a-SiTaScOxNy (Si:Ta:Sc = 72:20:8, O:N = 80:20)
functional: an ML model of a learned potential
mass per unit volume: 3.61 g/cc

a-Y0.42Sr0.3Si0.28O1.49
functional: an ML model of a learned potential
mass per unit volume: 4.28 g/cc